| formula | symmetry | case | method | result |
|---|---|---|---|---|
| BaZr(PO4)2 | C2/m | - | ML-r²SCAN | m*_DOS,h 7.2 m_0 |
| Ti4Co8Ga3Sb | R-3m | - | ML-r²SCAN | incompressibility K 185 GPa |
| SiC2 | Pbam | - | ML-r²SCAN | vib. free energy (50 K) 117.7 meV/atom |
| dibarium germanate | P42/ncm | at 300 K | ML-r²SCAN | 4ph percentage of the scattering rate of heat-carrying modes 6.4 |
| Ti3IrCu3 | Cmcm | - | ML-r²SCAN | abs. cross section per particle volume (small sphere in water, 700–1350 nm) 4.33 μm²/μm³ |
| BaZnSb2 | I4/mmm | - | ML-r²SCAN+rVV10 | universal anisotropy index A^U 0.39 |
| InCaPt2 | P4/mmm | - | ML-r²SCAN | abs. cross section per particle volume (small sphere in water, 400–700 nm) 23.7 μm²/μm³ |
| Mg3PtGa3 | C2/m | - | ML-r²SCAN | 550 nm reflectance 63.8 % |